Output of a DFT surrogate for possibly hypothetical materials.

Within ML-r2SCAN with HSE06's shift, a-Zr0.39P0.38Y0.23O1.509N0.377 (remark: a learned potential made the glass; this method failed a lab check) is found to have a predicted Tauc-plot optical bandgap of 4.21 eV. amorphous 39.1CaO-31.5HfO2-20.7SiO2-8.7Ta2O5 (mol%) was studied in ML-r2SCAN with HSE06's shift (remark: a learned potential made the glass; this method failed a lab check), where its predicted Tauc-plot optical bandgap equals 5.37 eV. Within ML-r2SCAN with HSE06's shift, amorphous 41B2O3-29Y2O3-28P2O5-2Ta2O5 (mol%) (remark: a learned potential made the glass; this method failed a lab check) is found to have a predicted Tauc-plot optical bandgap of 6.57 eV. Within ML-r2SCAN with HSE06's shift, amorphous Se56Zr19Si17Zn8 oxide (remark: a learned potential made the glass; this method failed a lab check) is found to have a predicted Tauc-plot optical bandgap of 4.74 eV. Within ML-r2SCAN with HSE06's shift, amorphous Al60Ba40 oxynitride with 24% N (remark: a learned potential made the glass; this method failed a lab check) is found to have a predicted Tauc-plot optical bandgap of 3.70 eV. a-Sb40Ge13S24Se23 was studied in ML-r2SCAN with HSE06's shift (remark: a learned potential made the glass; this method failed a lab check), where its predicted Tauc-plot optical bandgap equals 0.86 eV. a-Ge21Te21S58 was studied in ML-r2SCAN with HSE06's shift (remark: a learned potential made the glass; this method failed a lab check), where its predicted Tauc-plot optical bandgap equals 1.42 eV. amorphous 30.1La2O3-24.8Ga2O3-22.1Al2O3-23ZnO (mol%) was studied in ML-r2SCAN with HSE06's shift (remark: a learned potential made the glass; this method failed a lab check), where its predicted Tauc-plot optical bandgap equals 4.71 eV. Within ML-r2SCAN with HSE06's shift, a-Ge50Te30P20 (remark: a learned potential made the glass; this method failed a lab check) is found to have a predicted Tauc-plot optical bandgap of 0.30 eV. Within ML-r2SCAN with HSE06's shift, amorphous Al51B32Si17 oxide (remark: a learned potential made the glass; this method failed a lab check) is found to have a predicted Tauc-plot optical bandgap of 6.56 eV. Within ML-r2SCAN with HSE06's shift, amorphous 39.7ZrO2-16.6Nb2O5-15.9Sc2O3-27.8TiO2 (mol%) (remark: a learned potential made the glass; this method failed a lab check) is found to have a predicted Tauc-plot optical bandgap of 4.32 eV. Within ML-r2SCAN with HSE06's shift, a-As33Mg9S35Se23 (remark: a learned potential made the glass; this method failed a lab check) is found to have a predicted Tauc-plot optical bandgap of 1.94 eV.